# Values estimated by a neural network (not simulated directly)

FeZnON (Pca2_1, #29) by ML-r2SCAN meta-GGA => magnitude of the hydrostatic piezoelectric coefficient d_h 1.0 pC/N
Ga2ZnTeSe3 (P1, #1) by ML-r2SCAN+rVV10 and PBEsol+U => magnitude of the hydrostatic piezoelectric coefficient d_h 0.4 pC/N
CrVGeO6 (P4_2nm, #102) by ML-r2SCAN and PBEsol+U => magnitude of the hydrostatic piezoelectric coefficient d_h 1.9 pC/N
copper strontium tin selenide (Ama2, #40) by ML-r2SCAN+rVV10 and r2SCAN => magnitude of the hydrostatic piezoelectric coefficient d_h 1.1 pC/N
aluminum niobate (Cm, #8) by ML-r2SCAN meta-GGA => magnitude of the hydrostatic piezoelectric coefficient d_h 1.8 pC/N
potassium tetraperoxotantalate (I-42m, #121) by ML-r2SCAN meta-GGA => magnitude of the hydrostatic piezoelectric coefficient d_h 0.0 pC/N
TiCu4Te4 (I-42m, #121) by ML-r2SCAN meta-GGA => magnitude of the hydrostatic piezoelectric coefficient d_h 0.0 pC/N
Ga2ZnTe2Se2 (P1, #1) by ML-r2SCAN+rVV10 and r2SCAN => magnitude of the hydrostatic piezoelectric coefficient d_h 0.6 pC/N
CdZn2SiSe2S2 (C2, #5) by ML-r2SCAN meta-GGA => magnitude of the hydrostatic piezoelectric coefficient d_h 0.6 pC/N
selenium monoxide (P2_12_12_1, #19) by ML-r2SCAN+rVV10 and r2SCAN => magnitude of the hydrostatic piezoelectric coefficient d_h 0.0 pC/N
Ce3O3N2 (Cmc2_1, #36) by ML-r2SCAN meta-GGA => magnitude of the hydrostatic piezoelectric coefficient d_h 4.8 pC/N
Te2(SeO3)2(SeO4) (Cmc21) by ML-r2SCAN+rVV10 and r2SCAN => magnitude of the hydrostatic piezoelectric coefficient d_h 18.8 pC/N
WNiDyAgO6 (P2_1, #4) by ML-r2SCAN+U and HSE06 => magnitude of the hydrostatic piezoelectric coefficient d_h 3.5 pC/N
CaZr2GePb2O9 (P31m, #157) by ML-r2SCAN meta-GGA => magnitude of the hydrostatic piezoelectric coefficient d_h 10.2 pC/N
Al2UScBa4S10 (C2, #5) by ML-r2SCAN+rVV10 and r2SCAN => magnitude of the hydrostatic piezoelectric coefficient d_h 2.7 pC/N
ZnGa2SiAs4 (I-42m) by ML-r2SCAN meta-GGA => magnitude of the hydrostatic piezoelectric coefficient d_h 0.0 pC/N
AlCaSc3S7 (P6_3, #173) by ML-r2SCAN meta-GGA => magnitude of the hydrostatic piezoelectric coefficient d_h 5.4 pC/N
Ga4HgP4Te (R3m, #160) by ML-r2SCAN meta-GGA => magnitude of the hydrostatic piezoelectric coefficient d_h 0.9 pC/N
Na3IrO8 (I-42m, #121) by ML-r2SCAN meta-GGA => magnitude of the hydrostatic piezoelectric coefficient d_h 0.0 pC/N
GaRh3TiSe8 (R3m) by ML-r2SCAN and PBEsol+U => magnitude of the hydrostatic piezoelectric coefficient d_h 1.2 pC/N
InCaTeN (Pmc2_1, #26) by ML-r2SCAN meta-GGA => magnitude of the hydrostatic piezoelectric coefficient d_h 5.6 pC/N
GaInZnO2S2 (Cm, #8) by ML-r2SCAN meta-GGA => magnitude of the hydrostatic piezoelectric coefficient d_h 2.2 pC/N
Ga2ScYSr4Se10 (P2_1, #4) by ML-r2SCAN+rVV10 and r2SCAN => magnitude of the hydrostatic piezoelectric coefficient d_h 2.1 pC/N
InTiN2 (Pna21) by ML-r2SCAN meta-GGA => magnitude of the hydrostatic piezoelectric coefficient d_h 2.7 pC/N